Estimates, from a fitted model

# ML-estimated Young modulus [GPa]; ML-estimated formation enthalpy [eV/at.]; ML-estimated modulus of rigidity [gigapascals]; ML-estimated thermal conductivity [W/(m K)]
LaMn0.2Ga0.8O3 is 193 -3.04 75 3.37
Al<sub>0.8</sub>Co<sub>6.32</sub>Ga<sub>0.176</sub>W<sub>0.704</sub> is 238 -0.11 89 16.7
TiZnNi2P2 is 196 -0.77 73 2.93